# Learned estimates of DFT results for materials that may not exist

We ran ML-HSE06 on Cr at the Ga position in gallium monoarsenide in #216 (remark: further charges may be stable) and found that its acceptor ionization energy (0/−1) is 0.71 eV.
We ran ML-r2SCAN+rVV10 on C6H5AsN2S2 in #2 and found that its ΔHf is 0.06 eV atom⁻¹.
When the (311) facet of Al7Sn in #215 is calculated with ML-r2SCAN, the surface energy is 0.78 J m⁻².
When a pair of Dy_Zn and Zn_Dy antisite defects in Dy2ZnS4 in #227 (charge: 0) is calculated with ML-r2SCAN+U, the formation energy of a close antisite pair is 1.58 eV.
When I41/amd tin (100) on a Pnma thorium disulfide (001) substrate, coincidence cell 2 is calculated with ML-r2SCAN+rVV10 with HSE06 band edges (remark: this method failed a lab check), the electron injection barrier is 0.33 eV.
When a neutral K vacancy defect in CdLiKTe2 in #119 (K-rich) is calculated with ML-r2SCAN+rVV10, the E_f is 3.22 eV.
We ran an ML model of the study of adsorption in HSE06+D4 (starting from r2SCAN's structures) on the (112) facet of ZrRh2Si in #139 and found that its H* adsorption energy ΔE_ads (hybrid DFT, HSE06+D4) is -0.68 eV.
When the InxGa1−xAs (x = 0.125)/aluminum arsenide heterojunction (substrate: InAs(001)) is calculated with ML-HSE06 + spin-orbit coupling (remark: this method failed a lab check), the VBM of In0.125Ga0.875As relative to AlAs is 0.50 eV.
When the Pnma zirconium monogermanide (110)/Cmcm sodium tetrafluoroaluminate (010) interface is calculated with ML-r2SCAN+rVV10 (remark: this method failed a lab check), the work of separation is 0.43 J m⁻².
We ran ML-r2SCAN+rVV10 on I4/mmm Ba2ZrO4(001) on R-3m Bi2Te2Se(0001) (remark: this method failed a lab check) and found that its work of separation is 0.31 J m⁻².
When the R-3c tellurium trioxide (10-11)/F-43m zinc sulfide (100) interface is calculated with ML-r2SCAN+rVV10 (remark: this method failed a lab check), the work of separation is 2.12 J m⁻².
When amorphous Co78Nb14W8 is calculated with ML-r2SCAN (remark: a learned potential made the glass), the energy of formation is 0.14 eV atom⁻¹.